At the ML-HSE06 on a learned potential's paths level, Sc vacancy hopping in GaScO3 (Pnma, orthorhombic) (ion charge: 3, path: the easiest) shows an Em of 2.75 eV. According to ML-r²SCAN, an InZr electrode on amorphous SiO2 (remark: a learned potential made the glass; this method failed a lab check) has a WF_eff of 4.04 eV. At the ML-r2SCAN+rVV10 level, the (010) facet of NdNO4 (Pbcm, orthorhombic) (remark: 4f levels left out) shows a VBM depth below vacuum of 7.47 eV. According to ML-r²SCAN, TiCu3O4 (Pnnm, orthorhombic) has a bulk modulus of 129 GPa.